Compound  Space group  Functional  Predicted min. direct gap [eV]
tetragonal ordered Mg<sub>0.25</sub>Zn<sub>0.5</sub>Hg<sub>0.25</sub>S  No. 121  ML-r²SCANh  2.73